In place of calculations or measurements, all entries below give a machine-learned model's estimate of what the named method would yield. Some random noise has been added.

In this work, the dopant segregation energy for Zn at an interstitial site at the SiGe(001) face beneath a layer of EuSi2 (ThSi2 type) (remark: an idealized interface) at the ML-estimated r2SCAN level is about -2.38 eV.
When one Zn atom in place of a host Ge atom located at the Ge(111)/Ca5Si3 (relaxed from COD 1525743) boundary (remark: an idealized interface) is treated with ML-estimated r2SCAN, the bulk-to-interface transfer energy (dopant energy at the best interface site minus that in the semiconductor) is about -0.8 eV.
Based on ML-estimated HSE06, the binding energy (neutral pair relative to its separate neutral parts, positive if bound) for the V_As defect in the first coordination shell of an interstitial Ta atom in GaAs (F-43m) is estimated at 2.9 eV.
As for an overlayer of Al3Sc(111) on VSi-ended V3Si(001) (A15 structure) with 0.55 ML of Mg at the buried interface (remark: not checked against measurements), the relaxed separation work (lower of the values for leaving the impurity on the film or on the substrate) with ML-estimated r2SCAN comes out at 1.6 J/m².
With ML-estimated r2SCAN+rVV10, the interfacial work of separation (both surfaces relaxed, impurity retained by the one that binds it more strongly) for CuPd(110) bonded to rock salt-type VN(001) with 11.9 O atoms per square nanometre in between (remark: this method has passed no lab check, and failed one on pairs that react) is 0.7 J/m².
The relaxed separation work that ML-estimated r2SCAN+rVV10 assigns to CoAl(110) in contact with ZrSi(111) (FeB structure) across an interface containing 11.0 atoms of O per square nanometre (remark: this method has passed no lab check, and failed one on pairs that react) is 1.25 J/m².
Within ML-estimated HSE06, the binding energy (separated minus paired, all defects neutral) for the Ca_Ce substitutional defect and Si on the O sublattice side by side in CeO2 (Fm-3m) comes to about 2.0 eV.
Property: interfacial dopant segregation energy; system: the amorphous Hf0.6Mg0.4O1.6/Si(001) heterointerface hosting substitutional Zn on the Si site (remark: an idealized interface; a learned potential made the glass); ML-estimated r2SCAN value: about -0.4 eV.
The segregation energy (energy change on moving the dopant from inside the semiconductor to its most stable interface site) obtained with ML-estimated r2SCAN for Te on the Si sublattice at the plane of contact between amorphous Al2Hf2O7 and Si(001) (remark: an idealized interface; a learned potential made the glass) is about -1.2 eV.
With ML-estimated HSE06, the pairwise binding energy for an extra Co atom on the monolayer paired with a single F atom replacing S at nearest-neighbour distance in monolayer WS2 (remark: all defects neutral) is about 1.2 eV.
Our ML-estimated r2SCAN estimate of the segregation energy (best interface site versus semiconductor bulk, negative values favour pile-up) for an interface between Pd5B2 and Si(001) containing an extra Hf atom between lattice sites (remark: an idealized interface) is -3.3 eV.
Turning to the Sn (white tin)/Ge(111) interface with Sn substituting for Ge (remark: an idealized interface), the ML-estimated r2SCAN segregation energy (dopant energy at the best interface site minus that inside the semiconductor) amounts to -0.38 eV.
Going by ML-estimated HSE06, the association energy (energy released on pairing, with all species neutral) for the 1NN complex of interstitial C with Ni on the Ge sublattice in SiGe (F-43m) should be 2.39 eV.
